Estimated by a model fitted to DFT

α-SnO [P4/nmm], Y on Sn's site next to Zn on Sn's site by surrogate DFT-HSE06 (remark: shallow levels aren't counted) → ε(0/+1) − E_v 0.15 eV
m-ZrO₂, complex of chromium in an interstitial position and a substitutional niobium impurity at the zirconium site by ML-predicted DFT-HSE06 (remark: shallow levels aren't counted) → ε(-1/0) − E_v 4.4 eV
4H-SiC [P63mc], vanadium (V, which isn't a vacancy) on Si's site next to interstitial Li by estimated DFT-HSE06 → association energy (positive if bound) for vanadium_Si (q = +1) + Liᵢ (q = +1) → (vanadium_Si-Liᵢ) (q = +2) 0.08 eV
2H-WSe₂, complex of a substitutional tellurium impurity at the selenium site and a substitutional germanium impurity at the tungsten site by ML-DFT-HSE06 → association energy (positive if bound) for Ge_W (q = -1) + Te_Se (q = 0) → (Ge_W-Te_Se) (q = -1) 0 eV
monoclinic Al₂O₃ (aluminum oxide) [C2/m], migration of the tin interstitial, θ-phase, q = +2 by ML-estimated DFT-r2SCAN → migration barrier 1.2 eV
CuAu-type In₀.₅Ga₀.₅As, complex of a substitutional zinc impurity at the gallium site and a substitutional calcium impurity at the indium site, an ordered alloy by ML-DFT-HSE06 → association energy (positive if bound) for Fermi level at the valence band maximum -0.05 eV
cubic TiN (titanium nitride) [Fm3̄m], vacancy-assisted diffusion of substitutional boron on nitrogen sites, rock-salt by ML-predicted DFT-r2SCAN → migration barrier 4.26 eV
cubic BAs [F4̄3m], complex of chromium in an interstitial position and an arsenic vacancy by surrogate DFT-HSE06 → association energy (positive if bound) for neutral defects 2.99 eV
monoclinic HfO2 [P21/c], Zr on Hf's site next to interstitial Hf by surrogate DFT-HSE06 → association energy (positive if bound) for Zr_Hf (q = 0) + Hfᵢ (q = +2) → (Zr_Hf-Hfᵢ) (q = +2) 0.24 eV
cubic TaC (tantalum carbide) [Fm3̄m], vacancy-assisted diffusion of substitutional tellurium on carbon sites, rock-salt by estimated DFT-r2SCAN → migration barrier 4.83 eV
β-Ga₂O₃ [C2/m], complex of a substitutional phosphorus impurity at the gallium site and a substitutional indium impurity at the gallium site by surrogate DFT-HSE06 → association energy (positive if bound) for In_Ga (q = 0) + P_Ga (q = +2) → (In_Ga-P_Ga) (q = +2) 0.08 eV
hexagonal MoS₂ (molybdenum sulfide) [P6₃/mmc], migration of the tantalum interstitial, bulk 2H, q = 0 by ML-predicted DFT-HSE06 → migration barrier 1.62 eV
cubic ZnSe (zinc selenide) [F4̄3m], vacancy-assisted diffusion of substitutional tungsten on zinc sites, zinc-blende, q = -1 by estimated DFT-HSE06 → migration barrier 1.91 eV
beta-Si₃N₄, complex of a substitutional tellurium impurity at the nitrogen site and a substitutional gallium impurity at the silicon site by ML-DFT-HSE06 (remark: shallow levels aren't counted) → ε(0/+1) − E_v 1.17 eV
diamond cubic Si [Fd3̄m], complex of vanadium in an interstitial position and a substitutional phosphorus dopant by surrogate DFT-HSE06 → association energy (positive if bound) for P_Si (q = +1) + vanadiumᵢ (q = 0) → (P_Si-vanadiumᵢ) (q = +1) 0.19 eV
hexagonal La2O3 [P-3m1], Sc on La's site next to a vacancy of O by ML-predicted DFT-HSE06 → association energy (positive if bound) for neutral defects 0.12 eV
monoclinic ordered Hf₀.₅Zr₀.₅O₂ [Pc], complex of a substitutional strontium impurity at the hafnium site and a substitutional lithium impurity at the hafnium site, an ordered alloy by ML-estimated DFT-HSE06 → association energy (positive if bound) for Li_Hf (q = -1) + Sr_Hf (q = 0) → (Li_Hf-Sr_Hf) (q = -1) 1.67 eV
cubic Sc₂O₃, complex of chlorine in an interstitial position and a substitutional iron impurity at the scandium site by ML-estimated DFT-HSE06 → association energy (positive if bound) for Fe_Sc (q = 0) + Clᵢ (q = +1) → (Fe_Sc-Clᵢ) (q = +1) 0.65 eV
bixbyite In2O3 [Ia-3], Si on O's site next to interstitial O by estimated DFT-HSE06 → association energy (positive if bound) for Si_O (q = +4) + Oᵢ (q = 0) → (Si_O-Oᵢ) (q = +4) 3.32 eV
wurtzite AlN [P6₃mc], complex of a substitutional scandium impurity at the aluminum site and a substitutional manganese impurity at the aluminum site by ML-predicted DFT-HSE06 (remark: shallow levels aren't counted) → E_c − ε(0/+1) 4.3 eV
rutile SnO₂ [P4₂/mnm], complex of a substitutional tantalum impurity at the tin site and a substitutional manganese impurity at the tin site by ML-DFT-HSE06 → association energy (positive if bound) for Mn_Sn (q = -1) + Ta_Sn (q = +1) → (Mn_Sn-Ta_Sn) (q = 0) 0.79 eV
B4 ZnO, complex of a substitutional indium impurity at the zinc site and a substitutional calcium impurity at the zinc site by surrogate DFT-HSE06 → association energy (positive if bound) for neutral defects 0.01 eV
zincblende ZnS [F4̄3m], complex of carbon in an interstitial position and a substitutional magnesium impurity at the zinc site by surrogate DFT-HSE06 (remark: shallow levels aren't counted) → ε(+1/+2) − E_v 0.9 eV
c-BN, complex of a substitutional zinc impurity at the boron site and a substitutional beryllium impurity at the boron site by ML-DFT-HSE06 → association energy (positive if bound) for Fermi level in the middle of the gap -1.02 eV
wurtzite BeO [P6₃mc], complex of a beryllium vacancy and a substitutional nitrogen impurity at the oxygen site by ML-predicted DFT-HSE06 (remark: shallow levels aren't counted) → ε(-2/-1) − E_v 3.85 eV
zincblende Si₀.₅Ge₀.₅, complex of a silicon antisite on the germanium site and a substitutional phosphorus impurity at the silicon site, an ordered alloy by ML-estimated DFT-HSE06 → association energy (positive if bound) for P_Si (q = +1) + Si_Ge (q = 0) → (P_Si-Si_Ge) (q = +1) 0.11 eV
alpha-quartz SiO₂ [P3₂21], complex of copper in an interstitial position and a substitutional potassium impurity at the silicon site by ML-estimated DFT-HSE06 → association energy (positive if bound) for K_Si (q = +1) + Cuᵢ (q = +2) → (K_Si-Cuᵢ) (q = +3) 0.28 eV
zinc-blende GaAs [F-43m], Ba on Ga's site next to Hf on Ga's site by surrogate DFT-HSE06 → association energy (positive if bound) for Ba_Ga (q = 0) + Hf_Ga (q = +1) → (Ba_Ga-Hf_Ga) (q = +1) 0.18 eV
tetragonal HfSiO₄ [I4₁/amd], complex of a hafnium vacancy and a substitutional magnesium impurity at the hafnium site by surrogate DFT-HSE06 → association energy (positive if bound) for Mg_Hf (q = -1) + V_Hf (q = 0) → (Mg_Hf-V_Hf) (q = -1) 1.02 eV
tetragonal ZrSiO₄ [I4₁/amd], migration of the arsenic interstitial, zircon-type, q = -1 by surrogate DFT-r2SCAN → migration barrier 0.63 eV
rocksalt MgO, complex of a substitutional beryllium impurity at the magnesium site and a substitutional boron impurity at the magnesium site by ML-predicted DFT-HSE06 (remark: shallow levels aren't counted) → ε(0/+1) − E_v 5.18 eV
alpha-GaN, complex of a substitutional tellurium impurity at the nitrogen site and a substitutional carbon impurity at the nitrogen site by surrogate DFT-HSE06 → association energy (positive if bound) for Fermi level in the middle of the gap 0.63 eV